Task: estimate the ML-r2SCAN with HSE06 band edges result for the point defect In_i in cuprous thiocyanate (space group P63mc, #186) (in the growth environment that most promotes this defect) (remark: further charges may be stable).
Answer: formation energy with Fermi level in mid gap 3.8 eV

Q: What does an ML model of the study of a defect (r2SCAN, against HSE06's band edges) give for the point defect H_i in ordered In0.5Ga1.5O3 (space group P-1, #2) (remark: further charges may be stable)?
A: The defect's formation energy in mid-gap, under the growth that favours it is -0.3 eV.